Surrogate-model predictions

Pm-3n W(110) on Fm-3m ThO2(110) by ML-estimated r2SCAN+rVV10 (remark: this method failed a lab check: work of separation) => work of separation 2.07 J/m^2
tetragonal NbAs (001)/tetragonal Nb3Si (100) stack by ML-estimated r2SCAN+rVV10 => work of separation 4.36 J/m^2
C49 ZrSi2 (010)/cubic SrMg (100) stack by ML-estimated r2SCAN+rVV10 => work of separation 2.45 J/m^2
hexagonal NbN (10-11)/tetragonal Nb5Te4 (110) stack by ML-estimated r2SCAN+rVV10 => work of separation 1.93 J/m^2